Estimates, from a fitted model

For each compound: ML-estimated highest optical mode frequency [cm⁻¹]; ML-estimated atomic volume Ω [Å³]; ML-estimated Debye temperature θ_D [K]; ML-estimated Young's modulus E [GPa]
Dy0.1Er0.9, 135, 30.6, 185, 69
CuSe2Br0.5Cl0.5, 254, 24.6, 189, 33
Sr2H3ClO6, 2474, 12.34, 328, 48
In3O4, 617, 13.14, 397, 160
Pb3PO4F3, 1063, 16.14, 207, 48
Ba2YNb0.3Sb0.7O6, 791, 14.97, 466, 200
Ca0.97Sr0.03O, 368, 14.01, 628, 180
rhombohedral Sr3In1.43Co0.57O6 (R-3c), 605, 14.39, 381, 140